{"formula": "InGaP (In fraction 0.6875)–InAsP (P fraction 0.5625) heterointerface on a (110) GaAs substrate", "xc": "ML-HSE06+SOC", "remark": "this method failed a lab check", "valence band offset Ev(In0.6875Ga0.3125P) − Ev(InAs0.4375P0.5625) [eV]": -0.45}
{"formula": "InLu2O6Sc", "sg": "Cm", "case": "substitutional Mg on the Lu site (MgLu)", "xc": "ML-r2SCAN with HSE06 band edges", "remark": "further charges may be stable", "acceptor level (0/-1) above Ev [eV]": 1.02}
{"formula": "CoRuInP", "sg": "F-43m", "xc": "ML-r2SCAN", "modulus of rigidity (G) [GPa]": 50}
{"formula": "SrSn(PO4)2", "sg": "P-3", "xc": "ML-HSE06", "clamped-ion dielectric permittivity ε(∞)": 2.75}
{"formula": "B5CCaGe", "sg": "P212121", "case": "neutral B vacancy (VB), in the boron-rich limit", "xc": "ML-r2SCAN", "E_form [eV]": 2.27}
{"formula": "HfO2", "sg": "P21/c", "case": "substitutional Cd on the Hf site (CdHf)", "xc": "an ML model of the study of a defect (r2SCAN, against HSE06's band edges, with one trapped carrier's self-interaction removed)", "remark": "further charges may be stable", "formation energy of the defect with the Fermi level at mid-gap, under growth conditions that favour it [eV]": 0.56}
{"formula": "Ca3Hf2O7", "sg": "Cmcm", "case": "Hf antisite on the Ca site (HfCa)", "xc": "ML-r2SCAN with HSE06 band edges", "remark": "further charges may be stable", "acceptor level (0/-1) above Ev [eV]": 5.34}
{"formula": "AsGa", "sg": "F-43m", "case": "substitutional Mg on the Ga site (MgGa)", "xc": "ML-r2SCAN with HSE06 band edges", "remark": "further charges may be stable", "acceptor level (0/-1) above Ev [eV]": 0.02}